Surrogate-model predictions for known or invented materials.

With ML-DFT-r2SCAN, we obtain for Ga2EuGe2 (Ibca) a longitudinal wave velocity of 3.85 km/s.
With ML-r2SCAN+U, we obtain for CaNiO2 (P1) a longitudinal wave velocity of 6.59 km/s.
With ML-DFT-r2SCAN, we obtain for In2Pt9Ti (P4/mmm) a longitudinal wave velocity of 4.35 km/s.
Calculations on GaAgCa6 (I4/mmm) with ML-DFT-r2SCAN yield a longitudinal wave velocity of 4.19 km/s.